glassy Zr28.2Al6.2O65.6
functional: ML-r2SCAN+rVV10
remark: a learned potential made the glass
mass density: 5.19 g/cm^3

Ba0.5Sr0.5Zr0.25Ti0.75O3/SrTiO3 heterojunction, strained to YAl0.5Lu0.5O3 (001)
functional: an ML model of a dielectric-dependent hybrid+SOC
remark: this method failed a lab check
CBO (SrTiO3 relative to Ba0.5Sr0.5Zr0.25Ti0.75O3): 0.10 eV

orthorhombic Ca3GeO (001)/tetragonal K2PdCl4 (001)
functional: ML-r2SCAN+rVV10 with HSE06 band edges
VBO (Ca3GeO relative to K2PdCl4): 3.17 eV

cubic BaSnO3 (110) covered by tetragonal AlInAs2 (001) [zincblende (100)], lattice match 3
functional: ML-r2SCAN+rVV10
remark: this method failed a lab check
work of separation (WoS): 0.96 J m⁻²

MoVCsSe2Te2 [Pmm2]
functional: ML-HSE06
predicted bandgap: 0.98 eV

yttrium orthoarsenate [I4_1/amd], N substituting for O, under the most favorable growth conditions for the defect
functional: ML-r2SCAN with HSE06 band edges
remark: further charges may be stable
formation energy with the Fermi level at midgap: 3.35 eV

YAg2P2 (yttrium silver phosphide) [P4/nmm]
functional: ML-r²SCAN
plasma frequency: 4.23 eV

Zr2Cu2In intermetallic [P4_2/mnm]
functional: ML-r²SCAN
plasma frequency: 2.29 eV

film of hexagonal Mo2GaC (10-10) on tetragonal BaSrTi2O6 (110) [perovskite (100)]
functional: ML-r2SCAN+rVV10 with HSE06 band edges
remark: this method failed a lab check
Schottky barrier to the conduction band: 0.25 eV

Ge (100) with a Ta3B4 overlayer
functional: ML-r2SCAN with HSE06 band edges
remark: this method failed a lab check
Schottky barrier to the conduction band: 0.63 eV

glassy Si19.2La16.2Y1.5O59.3N3.8
functional: ML-r²SCAN
remark: a learned potential made the glass
per-atom formation energy: -3.24 eV/atom

Tm6Ni2Pb intermetallic [Immm]
functional: ML-r²SCAN
plasma frequency: 1.66 eV

cubic NaBr (100) covered by rhombohedral LiRhO2 (10-14)
functional: ML-r2SCAN+rVV10
remark: this method failed a lab check
work of separation (WoS): 0.65 J m⁻²

BiTlWO6 [P31c]
functional: ML-DD-r2SCANH with spin-orbit coupling
predicted bandgap: 2.68 eV

BaAg3O3 (barium silver oxide) [P6_3/m], (21-30) face
functional: an ML model of the study of adsorption in HSE06 (starting from r2SCAN's structures)
adsorption energy E_ads of CO calculated with the HSE06 hybrid functional: -0.84 eV

copper zinc tin sulphide [I-42m], H interstitial defect, under the most favorable growth conditions for the defect
functional: ML-r2SCAN with HSE06 band edges
remark: further charges may be stable
formation energy with the Fermi level at midgap: 1.52 eV